A fitted model's guesses for real and hypothetical materials:

Crystal	Space group	Functional	Direct-transition absorption onset at α = 1 × 10⁴ cm⁻¹ [eV]
AgBa2FeS3Se	C2/c	ML-r²SCAN shifted to the HSE06 gap	2.06
potassium protactinium fluoride (K2PaF7)	Pm	ML-r²SCAN shifted to the HSE06 gap	6.29
C26H30N8O6S2	P-1	ML-r²SCAN+rVV10 shifted to the HSE06 gap	3.23
lithium gallium telluride (Li5Ga3Te7)	C2/m	ML-r²SCAN+rVV10 shifted to the HSE06 gap	2.26
Bi3O18Ra2Sr4Ta3	P-42m	ML-r²SCAN shifted to the HSE06 gap	3.20
cesium thallium iron bromide (CsTlFe2Br8)	Aem2	ML-r²SCAN+U+rVV10 shifted to the HSE06 gap	3.01
ordered Rb1.5K0.5TlBr3	P-3m1	ML-r²SCAN shifted to the HSE06 gap	4.60
LiNa3O6SZn	C2	ML-r²SCAN shifted to the HSE06 gap	5.98
K6Sr5Pu3SnS15	P2/m	ML-r²SCAN+rVV10 shifted to the HSE06 gap	0.77
Sr3In2WO9	P-3m1	ML-r²SCAN shifted to the HSE06 gap	4.21
In3GaSnTe4	Cmcm	ML-r²SCAN shifted to the HSE06 gap	1.00
ordered CuAlTe1.5S0.5	C2	ML-r²SCAN+rVV10 shifted to the HSE06 gap	2.32
Br4H18Sb12	Cc	ML-r²SCAN+rVV10 shifted to the HSE06 gap	1.72
Bi2La2MgMnSe8	C2	ML-r²SCAN+rVV10 shifted to the HSE06 gap	2.05
La2SiAt2	P-3m1	ML-r²SCAN shifted to the HSE06 gap with spin–orbit coupling	0.56
francium cesium zirconium iodide (FrCs2Zr2I9)	P63/mmc	ML-r²SCAN+rVV10 shifted to the HSE06 gap	1.26
SrLu4AgAsSe6	Pm	ML-r²SCAN shifted to the HSE06 gap	2.02
BrCIS	C2/m	ML-r²SCAN+rVV10 shifted to the HSE06 gap	3.17
barium tin mercury telluride (Ba2Sn9HgTe12)	I-42m	ML-r²SCAN+rVV10 shifted to the HSE06 gap	0.89
Ba2LiRbSe5Sn	Pm	ML-r²SCAN+rVV10 shifted to the HSE06 gap	2.26
cesium tin titanium fluoride (CsSnTiF6)	Imma	ML-r²SCAN+U shifted to the HSE06 gap	3.57
Cr2O24P6SbY3	P1	ML-r²SCAN+U shifted to the HSE06 gap	3.27
Zn2MoF8	C2/m	ML-r²SCAN+U shifted to the HSE06 gap	4.02
C12H16Cl2CuN4O2	P-1	ML-r²SCAN+rVV10 shifted to the HSE06 gap	3.57
gallium molybdenum oxide (GaMoO4)	P21/c	ML-r²SCAN+U shifted to the HSE06 gap	1.94
Ca2GdPaO6	I41/a	ML-r²SCAN shifted to the HSE06 gap	5.66
AgBr2ISr2Tl2	Fmmm	ML-r²SCAN+rVV10 shifted to the HSE06 gap	1.91
samarium zirconium fluoride (SmZrF7)	P21	ML-r²SCAN shifted to the HSE06 gap	8.78
C16H12O2Se2	P21/c	ML-r²SCAN+rVV10 shifted to the HSE06 gap	3.27
BaTl2F8	C2/m	ML-r²SCAN shifted to the HSE06 gap	4.51
Sr3CaPa2P6	C2/m	ML-r²SCAN+rVV10 shifted to the HSE06 gap	1.53
As6O24SrZr4	R-3	ML-r²SCAN shifted to the HSE06 gap	6.64